Predictions of a model fitted to DFT for real and hypothetical materials (not first-principles results).

Bi3Zn2Ta3O14 (#166)
functional: ML-r2SCAN shifted to the HSE06 gap
birefringence at long wavelengths: 0.057

BaMgGe (#62)
functional: ML-r2SCAN with spin–orbit coupling
r2SCAN gap with the coupling: 0.15 eV